Surrogate-model predictions

Q: What does ML-r²SCAN+rVV10 give for Hf5Te4(100) (I4/m) grown on La2Zr2O7(110) (Fd-3m) (remark: this method failed a lab check: work of separation)?
A: The work of separation per unit area is 1.2 J/m².

Q: What does ML-r²SCAN+rVV10 give for PtSe2(0001) (P-3m1) grown on Cs2PtCl6(111) (Fm-3m) (remark: this method failed a lab check: work of separation)?
A: The work of separation per unit area is 0.3 J/m².

Q: What does ML-r²SCAN+rVV10 give for Ca3PN(110) (Pm-3m) grown on AgCuS(010) (Cmcm)?
A: The work of separation per unit area is 1 J/m².

Task: estimate the ML-r²SCAN+rVV10 result for CoB(110) (Pnma) grown on NbN(100) (Fm-3m).
Answer: work of separation per unit area 3.1 J/m²

Task: estimate the ML-r²SCAN+rVV10 result for CuS(0001) (P6_3/mmc) grown on Nb3B2(100) (P4/mbm).
Answer: work of separation per unit area 4.2 J/m²

Q: What does ML-r²SCAN+rVV10 give for NbAu2(10-10) (P6/mmm) grown on La2O2Te(101) (I4/mmm) (remark: this method failed a lab check: work of separation)?
A: The work of separation per unit area is 1.6 J/m².

Q: What does ML-r²SCAN+rVV10 give for NbIr(100) (P4/mmm) grown on Nb5B6(010) (Cmmm)?
A: The work of separation per unit area is 5.1 J/m².

Task: estimate the ML-r²SCAN+rVV10 result for TiRe(110) (Pm-3m) grown on Ir3Si4(100) (Pnma).
Answer: work of separation per unit area 4.3 J/m²

Q: What does ML-r²SCAN+rVV10 give for K(110) (Im-3m) grown on Zr(0001) (P6_3/mmc)?
A: The work of separation per unit area is 1 J/m².

Q: What does ML-r²SCAN+rVV10 give for TbTe(100) (Fm-3m) grown on CoAl(100) (Pm-3m)?
A: The work of separation per unit area is 2.9 J/m².

Q: What does ML-r²SCAN+rVV10 give for ZrTe5(010) (Cmcm) grown on TaSi2(10-10) (P6_422)?
A: The work of separation per unit area is 1.3 J/m².

Q: What does ML-r²SCAN+rVV10 give for MgSe(100) (Fm-3m) grown on HfSiO4(101) (I4_1/amd)?
A: The work of separation per unit area is 1 J/m².

Q: What does ML-r²SCAN+rVV10 give for Fm-3m Fe3Si(110) on Pna21 ZnGeN2(100) (remark: this method failed a lab check: work of separation)?
A: The work of separation per unit area is 2.3 J/m².

Q: What does ML-r²SCAN+rVV10 give for MnPd(110) (P4/mmm) grown on CoGa(110) (Pm-3m)?
A: The work of separation per unit area is 3.3 J/m².

Q: What does ML-r²SCAN+rVV10 give for Cmcm Sr2Ta2O7(010) on P63mc InN(11-20)?
A: The work of separation per unit area is 0.8 J/m².

Q: What does ML-r²SCAN+rVV10 give for Li(100) (Im-3m) grown on HfSi2(010) (Cmcm)?
A: The work of separation per unit area is 2.4 J/m².

Q: What does ML-r²SCAN+rVV10 give for K(110) on Al-ended Ti2AlN(0001) (211 MAX structure) (remark: this method has passed no lab check, and failed one on pairs that react)?
A: The interface separation energy is 0.8 J/m².

Q: What does ML-r²SCAN+rVV10 give for Zr3AlN(001) (Cmcm) grown on V2GaC(0001) (P6_3/mmc)?
A: The work of separation per unit area is 3.8 J/m².

Task: estimate the ML-r²SCAN+rVV10 result for SrAl4O7(001) (C2/c) grown on CuInTe2(110) (I-42d).
Answer: work of separation per unit area 0.5 J/m²

Task: estimate the ML-r²SCAN+rVV10 result for Pb(111) on CoO-ended PtCoO2(01−11) (delafossite structure) (remark: this method has passed no lab check, and failed one on pairs that react).
Answer: interface separation energy 1.7 J/m²

Task: estimate the ML-r²SCAN+rVV10 result for Pt2Si(101) (I4/mmm) grown on VB(010) (Cmcm).
Answer: work of separation per unit area 3.8 J/m²

Q: What does ML-r²SCAN+rVV10 give for W(110) (Im-3m) grown on LaSe(100) (Fm-3m)?
A: The work of separation per unit area is 2 J/m².

Task: estimate the ML-r²SCAN+rVV10 result for I4/mmm Pa(101) on Pmc21 ScAlN2(100) [wurtzite (11-20)] (remark: this method failed a lab check: work of separation).
Answer: work of separation per unit area 3.1 J/m²

Q: What does ML-r²SCAN+rVV10 give for BaO2(110) (I4/mmm) grown on LaOBr(001) (P4/nmm)?
A: The work of separation per unit area is 0.3 J/m².